Within ML-r2SCAN+rVV10, a stack of two TaLaTe2 monolayers (remark: this method failed a lab check) is found to have a work of separation of 0.397 J/m².
Within ML-r²SCAN, a (100)-oriented surface of Ba6MgIn intermetallic (I4/mmm, #139) is found to have a work function of 2.48 eV.
Within an ML model of the study of adsorption in HSE06 (starting from r2SCAN's structures), a (100)-oriented surface of rhodium magnesium antimonide Rh2Mg3Sb (Fmm2, #42) is found to have an adsorption energy of S by HSE06 of -1.80 eV.
Bi2SCl4 (C2/c, #15) was studied in ML-r2SCAN+rVV10, where its bulk modulus equals 24.1 GPa.
Within ML-r²SCAN, the Ni2In3/ZnO(10-10) interface is found to have an interface energy of 1.12 J/m².
the Si1−xGex (x = 0.5625)/Si1−xGex (x = 0.1875) interface, strained to Si0.6875Ge0.3125 (001) was studied in ML-HSE06 + SOC (remark: this method failed a lab check), where its electron barrier from the first layer into the second equals -0.24 eV.
Within ML-r2SCAN with HSE06 band edges, a hydrogen interstitial (H_i) in Ag2PSe3 (P212121, #19) (growth conditions most conducive to defect formation) (remark: further charges may be stable) is found to have a formation energy with Fermi level in mid gap of 1.49 eV.
lutetium aluminum oxynitride glass (Lu0.92Al0.08O0.396N0.736) was studied in ML-r²SCAN (remark: a learned potential made the glass), where its static dielectric constant equals 18.4.